ML-DFT (r2SCAN) predicts that paired Al-on-Ru and Ru-on-Al antisites in Ba4Al4CoRu (Cm, monoclinic) (charge: 0) has a formation energy of a pair of neighbouring anti-site defects of 1.0 eV.
ML-DFT (r2SCAN) predicts that La and Se on each other's sites in La3BiSe6 (Pnnm) (charge: 0) has a formation energy of a pair of neighbouring anti-site defects of 5.4 eV.
ML-DFT (r2SCAN) gives paired Ir-on-Fe and Fe-on-Ir antisites in FeCu10Ir7 (Pm-3m, cubic) (charge: 0) a formation energy of a pair of neighbouring anti-site defects of -0.1 eV.
ML-DFT (r2SCAN) predicts that Ge and Ba on each other's sites in Ba2Ge (Pnma) (charge: 0) has a formation energy of a pair of neighbouring anti-site defects of 3.9 eV.
ML-DFT (r2SCAN) predicts that paired Al-on-Sn and Sn-on-Al antisites in Al2SnPt2 (Pmm2, orthorhombic) (charge: 0) has a formation energy of a pair of neighbouring anti-site defects of 0.4 eV.
ML-r²SCAN+rVV10 predicts that Ga and Cr on each other's sites in GaCr2Te4 (Fd-3m) (charge: 0) has a formation energy of a pair of neighbouring anti-site defects of 1.3 eV.
ML-DFT (r2SCAN) predicts that paired Ge-on-Y and Y-on-Ge antisites in Y2SiGe2SeO11 (P2_1/m, monoclinic) (charge: 0) has a formation energy of a pair of neighbouring anti-site defects of 2.9 eV.
ML-DFT (r2SCAN) gives paired Ba-on-Mg and Mg-on-Ba antisites in Ba6Mg23 (Fm-3m, cubic) (charge: 0) a formation energy of a pair of neighbouring anti-site defects of 1.4 eV.